Estimates for ideal, clean interfaces

| compound | functional | work of separation [J/m²] |
|---|---|---|
| hexagonal Hf5Ge3(10-10)/tetragonal Pd4S(100) stack | ML-r²SCAN+rVV10 | 4.7 |
| hexagonal CrSb(10-10)/tetragonal Ni3P(110) stack | ML-r²SCAN+rVV10 | 1.9 |